Estimates from a network trained on simulations for materials that may not exist (not calculations):

P63/mmc MoTe2(0001) on P4/nmm BiOBr(001) / ML-r2SCAN+rVV10 (remark: this method failed a lab check) / ideal work of separation (W_sep) 0.26 J/m2
Rb2Se3(110) covered by ZnAl2Te4(100) / ML-r2SCAN+rVV10 (remark: this method failed a lab check) / ideal work of separation (W_sep) 0.21 J/m2
ZnCl2(010) covered by TiGe2(111) / ML-r2SCAN+rVV10 (remark: this method failed a lab check) / ideal work of separation (W_sep) 0.48 J/m2
Pm-3n W(100) on Cmcm InI(010) / ML-r2SCAN+rVV10 (remark: this method failed a lab check) / ideal work of separation (W_sep) 1.60 J/m2
SrSe(100) covered by MgGeP2(001) / ML-r2SCAN+rVV10 (remark: this method failed a lab check) / ideal work of separation (W_sep) 0.61 J/m2
W5Si3(110) covered by Y3Ge4(001) / ML-r2SCAN+rVV10 (remark: this method failed a lab check) / ideal work of separation (W_sep) 3.05 J/m2
SrMg2Sb2(10-11) covered by AlInN2(010) [wurtzite (10-10)] / ML-r2SCAN+rVV10 (remark: this method failed a lab check) / ideal work of separation (W_sep) 1.26 J/m2
MoO3(100) covered by MoSe2(0001) / ML-r2SCAN+rVV10 (remark: this method failed a lab check) / ideal work of separation (W_sep) 0.28 J/m2
P-3m1 SiTe2(0001) on P-4m2 AlGaAs2(100) [zincblende (110)] / ML-r2SCAN+rVV10 (remark: this method failed a lab check) / ideal work of separation (W_sep) 0.31 J/m2
NaHF2(01-12) covered by TaTe2(20-1) / ML-r2SCAN+rVV10 (remark: this method failed a lab check) / ideal work of separation (W_sep) 0.19 J/m2
cubic C(111) covered by YZn(110), lattice match 3 / ML-r2SCAN+rVV10 (remark: this method failed a lab check) / ideal work of separation (W_sep) 4.99 J/m2
P21/m TaSe3(10-1) on Pnma SrSnO3(001) / ML-r2SCAN+rVV10 (remark: this method failed a lab check) / ideal work of separation (W_sep) 0.48 J/m2
cubic ZrO2(111) covered by Sb(0001) / ML-r2SCAN+rVV10 (remark: this method failed a lab check) / ideal work of separation (W_sep) 0.33 J/m2
La2Zr2O7(110) covered by LaOF(100) / ML-r2SCAN+rVV10 (remark: this method failed a lab check) / ideal work of separation (W_sep) 1.27 J/m2
cubic GeTe(110) covered by SrMg2Bi2(0001) / ML-r2SCAN+rVV10 (remark: this method failed a lab check) / ideal work of separation (W_sep) 0.61 J/m2
Fm-3m HfC(100) on I-42d AgInS2(110) / ML-r2SCAN+rVV10 (remark: this method failed a lab check) / ideal work of separation (W_sep) 0.97 J/m2
hexagonal MoTe2(0001) covered by Bi2TeO6(010), lattice match 2 / ML-r2SCAN+rVV10 (remark: this method failed a lab check) / ideal work of separation (W_sep) 0.41 J/m2
Hg2GeO4(101) (Imma) [spinel (111)] covered by AlN(0001)A / ML-r2SCAN+rVV10 (remark: this method failed a lab check) / ideal work of separation (W_sep) 3.38 J/m2
SiO2(100) (P41212) covered by BeTe(111)B, lattice match 3 / ML-r2SCAN+rVV10 (remark: this method failed a lab check) / ideal work of separation (W_sep) 2.05 J/m2
P42/mnm ZnF2(110) on Cmcm BaPdS2(110) / ML-r2SCAN+rVV10 (remark: this method failed a lab check) / ideal work of separation (W_sep) 0.60 J/m2
P-3m1 Er2O2Se(0001) on Fm-3m Na2TeCl6(111) / ML-r2SCAN+rVV10 (remark: this method failed a lab check) / ideal work of separation (W_sep) 0.36 J/m2
KZnF3(100) covered by PtS(112) / ML-r2SCAN+rVV10 (remark: this method failed a lab check) / ideal work of separation (W_sep) 0.79 J/m2
V2AlC(0001) covered by PdCoO2(01-12) / ML-r2SCAN+rVV10 (remark: this method failed a lab check) / ideal work of separation (W_sep) 4.35 J/m2
Fm-3m Al(111) on Fm-3m VH2(110) / ML-r2SCAN+rVV10 (remark: this method failed a lab check) / ideal work of separation (W_sep) 2.25 J/m2
Ba2ZnBi2(010) covered by VIr3(110) / ML-r2SCAN+rVV10 (remark: this method failed a lab check) / ideal work of separation (W_sep) 2.10 J/m2
TbPO4(110) covered by InP(111)A / ML-r2SCAN+rVV10 (remark: this method failed a lab check) / ideal work of separation (W_sep) 0.55 J/m2
ZrF4(001) (I4/mmm) covered by RbLaO2(10-14) / ML-r2SCAN+rVV10 (remark: this method failed a lab check) / ideal work of separation (W_sep) 0.48 J/m2
NbAu2(11-20) covered by NiAl(110) / ML-r2SCAN+rVV10 (remark: this method failed a lab check) / ideal work of separation (W_sep) 3.55 J/m2
R-3c AlF3(01-12) on 4H SiC(0001)B, fit 3 / ML-r2SCAN+rVV10 (remark: this method failed a lab check) / ideal work of separation (W_sep) 1.17 J/m2
Tc(10-10) covered by NaCl(100), lattice match 4 / ML-r2SCAN+rVV10 (remark: this method failed a lab check) / ideal work of separation (W_sep) 0.70 J/m2
Si(111) covered by CuInSe2(101) / ML-r2SCAN+rVV10 (remark: this method failed a lab check) / ideal work of separation (W_sep) 1.75 J/m2
I4/mmm Sr2TiO4(001) on P4/nmm BiOI(001) / ML-r2SCAN+rVV10 (remark: this method failed a lab check) / ideal work of separation (W_sep) 0.31 J/m2